Estimated by a model fitted to DFT

Q: What does ML-hybrid DFT (HSE06) give for Re on Hf's site next to interstitial Co in HfO2 (Pca21)?
A: The binding energy (positive if they attract) (Fermi level at the conduction band's bottom) is 0.1 eV.

Task: estimate the ML-hybrid DFT (HSE06) result for a nearest-neighbor Li_i–O_i pair in beta-Ga2O3.
Answer: binding energy (positive if they attract) (Fermi level at mid-gap) 0.31 eV

Task: estimate the ML-estimated hybrid DFT (HSE06) result for a nearest-neighbor Zn_Si–Zn_Si pair in low quartz (SiO2).
Answer: binding energy (positive if they attract) (Zn_Si(-1) + Zn_Si(-1) → Zn_Si–Zn_Si(-2)) 0.5 eV

Q: What does ML-predicted hybrid DFT (HSE06) give for a nearest-neighbor S_C–Sc_C pair in 4H-SiC?
A: The binding energy (positive if they attract) (between neutral defects) is 1.83 eV.